This document contains no calculations or measurements, only machine-learned estimates of what each named method would give. Some random noise has been added.

The entry for the CuAu(101)/Ti-ended aluminium diboride-type TiB2(0001) junction incorporating 0.69 ML of O (remark: not checked against measurements) records the estimated r2SCAN interfacial work of separation (both surfaces relaxed, impurity retained by the one that binds it more strongly) as about 0.2 J/m2.
The estimated r2SCAN+rVV10 number for the relaxed work of separation (cost per unit area of detaching the film, with the impurity on the more favourable face) of the interface between Bi(0001) and Ta2Si(101) (CuAl2 structure) containing N at 2.00 monolayer coverage (remark: this method has passed no lab check, and failed one on pairs that react) is about 0.5 J/m².
For Bi(0001) on anti-CdI2-type Ta2C(01-12) with N at a dose of 1.3e15 cm^-2 trapped beneath the film (remark: not checked against measurements), we find the estimated r2SCAN relaxed separation work (lower of the values for leaving the impurity on the film or on the substrate) to be 0.06 J/m².
Q: What is the estimated r2SCAN interfacial work of separation for Al3Sc(111) on 4H-type SiC(11-20) with 6.5e14 atoms/cm² of Mn between them (remark: not checked against measurements)? A: 3.26 J/m².
The estimated r2SCAN+rVV10 value of the work of separation (relaxed, with the impurity staying on whichever surface gives the lower energy) for a layer of Rh(111) on a substrate of CuAl2-type Ni2B(101) with 7.1 H atoms per square nanometre sandwiched between them (remark: this method has passed no lab check, and failed one on pairs that react) is 3.82 J/m2.
For the relaxed film-substrate work of separation for an interface holding Mg impurities at 5.3e14 cm⁻² between Ta(110) and BaO-ended cubic perovskite-type BaTiO3(001) (remark: not checked against measurements), the estimated r2SCAN value is 1.1 J/m2.
Question: For Ta2Si(101) (CuAl2 structure) covered first with F at a coverage of 1.83 ML and then with Sb(0001) (remark: not checked against measurements), what is the relaxed work of separation in estimated r2SCAN? Answer: 0.2 J/m2.
Checked the estimated r2SCAN+rVV10 relaxed work of adhesion for an interface holding 0.69 ML of B between Au(111) and α-MoB-type MoB(112) (remark: this method has passed no lab check, and failed one on pairs that react) and got 2.4 J/m2.
